formula, symmetry, functional, energy spacing of the two uppermost valence bands [eV]
Be₂HgTl₃F₉, "P3̄m1, #164", ML-DFT (r2SCAN), 0.00
Al₂BeSe₄, "I4̄2m, #121", ML-r2SCAN+rVV10, 0.00